Approximate values: calculated results with some random noise added.

If approximate r2SCAN meta-GGA is used for a H–H defect pair (H_i–H_i) in zinc blende ZnSe, the resulting transition level ε(0/+2) measured from the VBM is about -0.26 eV.
Question: For In on Zn's site next to interstitial H in zinc-blende ZnSe (F-43m), what is the association energy (positive means attraction) for Fermi energy at mid-gap in approximate HSE06 hybrid DFT? Answer: about 0.09 eV.
Estimated metastable transition level ε(-1/0) measured from the VBM for a P–S defect pair (PSi–SO) in low quartz (SiO2) (approximate HSE06 hybrid DFT): about 5.44 eV.
We consider Ga on Al's site next to Zr on Al's site in alpha-Al2O3 (R-3c), for which the approximate r2SCAN meta-GGA association energy (positive means attraction) for Ga_Al⁰ + Zr_Al⁺¹ ⇌ (Ga_Al–Zr_Al)⁺¹ is -0.09 eV.
The entry for Cu_i at the InAs/GaSb(001) heterointerface (1.33×10¹⁴/cm²) records the approximate r2SCAN meta-GGA ΔE (interstitial in InAs interior minus main interface site) as -0.01 eV.
For substitutional Te on Ge or Si sites at the Si0.5Ge0.5/Si(110) interface (1.19×10¹⁴/cm²) (remark: the alloy is an ordered stand-in), approximate r2SCAN meta-GGA gives the interface segregation energy E_seg with respect to bulk Si as about -0.03 eV.
